Surrogate-model predictions

[ML-HSE06] monoclinic ZrO2, nearest-neighbor pair of Be at a Zr site and Ba in place of one Zr atom: E_B (neutral) = 2.4 eV
[estimated HSE06] α-quartz SiO2, complex of yttrium at a silicon site and a vacant silicon site: neutral complex dissociation energy = 3.55 eV
[ML-HSE06] wurtzite GaN, nearest-neighbor pair of Li in place of one Ga atom and Hf in place of one Ga atom: binding energy (positive if they attract) (Fermi level at the valence band's top) = 0.24 eV
[surrogate HSE06] alpha-SnO in P4/nmm, substitutional Cu on the Sn sublattice next to Zn replacing a Sn atom: complex binding energy for total charge +1 = 0.34 eV
[ML-HSE06] InGaZnO4 in P2/m, first-neighbour pair formed by Zn at a site normally held by Ga and Zr occupying one Zn site, an ordered alloy: binding energy of the +1 complex = 0.8 eV
[surrogate HSE06] wurtzite ZnO, Ga on Zn's site next to Te on O's site: neutral binding energy = 0.05 eV
[surrogate HSE06] HfZrO4 in Pc, Fe replacing a Hf atom paired with Lu substituting for Hf, an ordered alloy: neutral binding energy = 0.5 eV
[estimated HSE06] monoclinic Ga2O3, tellurium atom occupying an oxygen site paired with titanium on the gallium site: neutral-state association energy = 0.02 eV
[estimated HSE06] BN in F-43m, nearest-neighbor pair of a Li interstitial and substitutional Sc on the B sublattice: complex binding energy, Sc_B(0) + Li_i(+1) → Sc_B–Li_i(+1) = 0.57 eV
[ML-estimated HSE06] 2H-WSe2 in P63/mmc, Zn_W-V_W complex: stabilization energy of the pair in Zn_W(-2) + v_W(-1) → Zn_W–v_W(-3) = 0.49 eV
[ML-HSE06] 4H-SiC in P63mc, complex of the C_i defect and Ga substituting for C at nearest-neighbour separation: binding energy (positive if they attract) (Ga_C(+1) + C_i(+2) → Ga_C–C_i(+3)) = 2.22 eV
[ML-estimated HSE06] HfO2 in Pca21, Mn-on-Hf substitution directly beside substitutional Zr on the Hf site: binding energy (Fermi level at the host's own trapped hole's level) = -0.26 eV
[ML-predicted HSE06] diamond cubic Si, nearest-neighbor pair of a Fe interstitial and a Bi atom occupying a Si site: charge-conserving binding energy for Bi_Si(0) + Fe_i(0) → Bi_Si–Fe_i(0) = 0.09 eV
[surrogate HSE06] theta-Al2O3, Hf on Al's site next to Li on Al's site: energy gain upon Hf_Al(+1) + Li_Al(0) → Hf_Al–Li_Al(+1) = 0.33 eV
[surrogate HSE06] cubic In2O3, Ca on In's site next to a vacancy of O: binding energy (positive if they attract) (between neutral defects) = 2.93 eV
[ML-HSE06] rutile SnO2 in P42/mnm, nearest-neighbour pair of substitutional F on the O site and Ba occupying one Sn site: binding energy (positive if they attract) (Fermi level at the valence band's top) = 0.51 eV
[ML-predicted HSE06] zinc-blende SiGe in F-43m, cubic, As replacing Si neighboring vanadium in an interstitial position, an ordered alloy: association energy for As(Si)[1+] + vanadium(i)[1+] → (As(Si)–vanadium(i))[2+] (isolated defects minus complex) = -0.18 eV
[ML-HSE06] C in Fd-3m, Cu_C-Hf_C pair: binding energy of the complex formed via Cu_C(+1) + Hf_C(+1) → Cu_C–Hf_C(+2) = 4.15 eV
[ML-predicted HSE06] cubic InP in F-43m, complex of one N atom in place of a host P atom and one Sn atom in place of a host In atom at nearest-neighbour separation: complex binding energy for total charge 0 = 0 eV
[ML-predicted HSE06] MgO in Fm-3m, P substituting for O with Cr at an interstitial site as its nearest neighbour: neutral binding energy = 3.43 eV
[ML-HSE06] hexagonal La2O3, yttrium on the lanthanum site next to zinc on the lanthanum site: binding energy (positive if they attract) (Y_La(0) + Zn_La(+1) → Y_La–Zn_La(+1)) = 0.29 eV
[estimated HSE06] 2H-WS2 in P63/mmc, Ca on W's site next to interstitial Cr: energy released by the reaction Ca_W(-2) + Cr_i(+2) → Ca_W–Cr_i(0) = 2.24 eV
[ML-HSE06] CaF2 in Fm-3m, single N atom replacing F and a single I atom replacing F side by side: binding energy (attraction positive) for I_F(0) + N_F(+1) → I_F–N_F(+1) = 2.12 eV
[estimated HSE06] hafnon (HfSiO4), substitutional Sn on the Si site and Be occupying one Si site side by side: energy lowering upon pairing, Be_Si(-1) + Sn_Si(0) → Be_Si–Sn_Si(-1) = 0.24 eV